Estimates for ideal, clean interfaces

According to surrogate r²SCAN+rVV10, trigonal SnS2(0001) covered by rhombohedral SbI3(0001) has a work of separation (WoS) of 0.2 J m-2. According to surrogate r²SCAN+rVV10, trigonal ZrTe2(0001) covered by cubic DyH2(111) has a work of separation (WoS) of 0.89 J m-2. According to surrogate r²SCAN+rVV10, Im-3m W(100) on P63/mmc Mg(0001) has a work of separation (WoS) of 3 J m-2. According to surrogate r²SCAN+rVV10, R-3c NdAlO3(11-20) on P21/m ZrSe3(001) has a work of separation (WoS) of 0.52 J m-2.